Estimates, from a fitted model

# ML-estimated lattice thermal conductivity κ_L [W/(m K)]
Pr0.94Fe4Sb11.77O0.3: 1.28
ScO0.08Au0.92Sn: 6.5
HgGa4P4Te: 4.05
GdNiSb (gadolinium nickel antimonide): 4.33
CuBTeO: 4.25